The following values are all machine-learning estimates of the named functional's results, rather than calculations or measurements. Some random noise has been added.

The value we adopt for the surrogate r2SCAN relaxed film-substrate work of separation of WC-ended ζ-Fe2N-type W2C(110) coated with RuAl(110), with N at 12.5 atoms per nm² at the boundary (remark: not checked against measurements) is 2.4 J/m2.
As for an interface holding C impurities at 8.6e14 cm⁻² between NiAl(110) and TiB(101) (FeB structure) (remark: not checked against measurements), the work of separation after relaxation with surrogate r2SCAN comes out at about 2.23 J/m2.
Next is the Pb(001)-on-Sn-ended Zr2SnC(0001) (211 MAX structure) interface carrying 1.2e15 C atoms per square centimetre (remark: this method has passed no lab check, and failed one on pairs that react), where surrogate r2SCAN+rVV10 puts the interfacial work of separation (both surfaces relaxed, impurity retained by the one that binds it more strongly) at 1.1 J/m2.
For the Ta(110)/HfO2(101) (tetragonal zirconia structure) stack with 7.4 atoms/nm² of S between the layers (remark: not checked against measurements), the relaxed adhesion energy (work per area to split the interface, minimized over which surface keeps the impurity) at the surrogate r2SCAN level of theory is 0.6 J/m².
The relaxed work of separation (impurity left on the energetically preferred surface) obtained with surrogate r2SCAN for TaB(111) (CrB structure) covered first with 8.8 atoms of H per square nanometre and then with La(111) (remark: not checked against measurements) is about 2.6 J/m².
The entry for BaF2(111) (fluorite structure) covered first with S at a coverage of 0.58 ML and then with Ag(001) (remark: not checked against measurements) records the surrogate r2SCAN interfacial work of separation (both surfaces relaxed, impurity retained by the one that binds it more strongly) as 0.14 J/m2.
The separation energy per unit area (after relaxation, impurity kept on the side that minimizes the energy) for Hf-ended orthorhombic perovskite-type SrHfO3(010) covered first with an amount of Cr equivalent to 1/4 ML and then with Pt(001) (remark: this method failed a lab check: a work of adhesion's change between two substrates), according to surrogate r2SCAN+rVV10, is 2.4 J/m2.
The entry for the Bi(0001)/anti-rutile-type Ti2N(111) stack with 5.5 atoms of P per square nanometre between the layers (remark: this method has passed no lab check, and failed one on pairs that react) records the surrogate r2SCAN+rVV10 separation energy per unit area (after relaxation, impurity kept on the side that minimizes the energy) as 0.4 J/m2.
The impurity-modified work of separation for the Sn(100)/CoSi2(111) (fluorite structure) stack with 9.8e14 atoms/cm² of F between the layers (remark: not checked against measurements), according to surrogate r2SCAN, is 0.0 J/m².
Note on TiN(001) on SiO2(001) (α-cristobalite structure) with a sheet density of 1.0e15 O atoms per cm² where the two meet (remark: this method failed a lab check: a work of adhesion's change between two substrates): film-substrate work of separation (including relaxation, with the impurity remaining on the surface where it is more stable) with surrogate r2SCAN+rVV10 is 2.1 J/m2.
Surrogate r2SCAN+rVV10 work of adhesion (energy per area to part the interface into relaxed surfaces, leaving the impurity where the energy is lower) for a layer of Sn(100) on a substrate of Co-ended CoSi(111) (FeSi structure) with 4.5 Cl atoms per square nanometre sandwiched between them (remark: this method has passed no lab check, and failed one on pairs that react): 1.05 J/m².
